YBiO3(10-11) surface [R-3c], from the bulk band edges; ML-HSE06 hybrid DFT; IP: 5.38 eV
Ca7NbSi2P9(010) surface [P2], from the bulk band edges; ML-HSE06 hybrid DFT; IP: 3.80 eV